Estimated by a model fitted to DFT

We ran ML-estimated DFT-HSE06 on Ge on Hf's site next to Si on Hf's site in HfZrO4 [Pc] (an ordered alloy) and found that its E$_{b}$ (isolated defects minus complex) for neutral pair from neutral constituents is 0.65 eV. We ran surrogate DFT-HSE06 on a pair made of B-site Lu and a vacancy on the N sublattice ($\mathrm{Lu_{B}}$–$\mathrm{V_{N}}$) in h-BN and found that its E$_{b}$ (isolated defects minus complex) for $\mathrm{Lu_{B}}^{+1}$ + $\mathrm{V_{N}}^{+1}$ ⇌ ($\mathrm{Lu_{B}}$–$\mathrm{V_{N}}$)$^{+2}$ is 2.68 eV. We ran ML-DFT-HSE06 on a pair made of Zr-site Ga and the C interstitial ($\mathrm{Ga_{Zr}}$–$\mathrm{C_{i}}$) in baddeleyite (ZrO$_{2}$) and found that its E$_{b}$ (isolated defects minus complex) for neutral pair from neutral constituents is 3.67 eV. We ran ML-predicted DFT-HSE06 on a pair made of Hf at a substitutional site and Zn at a substitutional site ($\mathrm{Hf_{C}}$–$\mathrm{Zn_{C}}$) in diamond (C) (remark: shallow levels aren't counted) and found that its (+1/0) charge transition level above the VBM is 0.8 eV. We ran ML-DFT-HSE06 on a pair made of Al-site Ca and Al-site Hf ($\mathrm{Ca_{Al}}$–$\mathrm{Hf_{Al}}$) in theta-Al$_{2}$O$_{3}$ and found that its E$_{b}$ (isolated defects minus complex) for $\mathrm{Ca_{Al}}^{-1}$ + $\mathrm{Hf_{Al}}^{+1}$ ⇌ ($\mathrm{Ca_{Al}}$–$\mathrm{Hf_{Al}}$)$^{0}$ is 0.64 eV. When K on Zn's site next to Li on Ga's site in InGaZnO4 [P2/m] (an ordered alloy) is calculated with estimated DFT-HSE06 (remark: shallow levels aren't counted), the (-1/-2) charge transition level above the VBM is 1.54 eV. When a pair made of Be-site Ge and the Fe interstitial ($\mathrm{Ge_{Be}}$–$\mathrm{Fe_{i}}$) in wurtzite BeO [P6$_{3}$mc, hexagonal] is calculated with surrogate DFT-HSE06 (remark: shallow levels aren't counted), the (+5/+4) charge transition level above the VBM is 0.68 eV. We ran surrogate DFT-HSE06 on a pair made of Hf-site Mo and a vacancy on the O sublattice ($\mathrm{Mo_{Hf}}$–$\mathrm{V_{O}}$) in HfO$_{2}$ (hafnium oxide) [Pca2$_{1}$, orthorhombic] and found that its E$_{b}$ (isolated defects minus complex) for $\mathrm{Mo_{Hf}}^{-1}$ + $\mathrm{V_{O}}^{0}$ ⇌ ($\mathrm{Mo_{Hf}}$–$\mathrm{V_{O}}$)$^{-1}$ is 1.05 eV. When a pair made of Ga at a substitutional site and Te at a substitutional site ($\mathrm{Ga_{Ge}}$–$\mathrm{Te_{Ge}}$) in diamond-cubic Ge is calculated with surrogate DFT-HSE06, the E$_{b}$ (isolated defects minus complex) for E$_{F}$ at midgap is 0.83 eV. When a pair made of O-site N and the H interstitial ($\mathrm{N_{O}}$–$\mathrm{H_{i}}$) in rutile SnO$_{2}$ is calculated with surrogate DFT-HSE06 (remark: shallow levels aren't counted), the (+6/+5) charge transition level above the VBM is 0.29 eV. We ran ML-DFT-HSE06 on a pair made of Ga-site Ag and the F interstitial ($\mathrm{Ag_{Ga}}$–$\mathrm{F_{i}}$) in α-GaN (remark: shallow levels aren't counted) and found that its (0/-1) charge transition level below the CBM is 2.37 eV. We ran ML-predicted DFT-HSE06 on a pair made of In at a substitutional site and Pd at a substitutional site ($\mathrm{In_{Si}}$–$\mathrm{Pd_{Si}}$) in diamond cubic Si and found that its E$_{b}$ (isolated defects minus complex) for $\mathrm{In_{Si}}^{0}$ + $\mathrm{Pd_{Si}}^{+1}$ ⇌ ($\mathrm{In_{Si}}$–$\mathrm{Pd_{Si}}$)$^{+1}$ is 1.31 eV.